# Approximate values from a learned model for real and hypothetical materials

With ML-HSE06 with spin–orbit coupling, we obtain for the interface of InAlN (In content 12.5%) with gallium nitride, strained to In0.125Ga0.875N (0001) (remark: this method failed a lab check) a VBM of the first layer relative to the second layer of -0.4 eV.
With ML-HSE06 with spin–orbit coupling, we obtain for the interface of InGaAs (In content 12.5%) with In0.25Al0.625Ga0.125As, strained to InAs (001) (remark: this method failed a lab check) a VBM of the first layer relative to the second layer of 0.4 eV.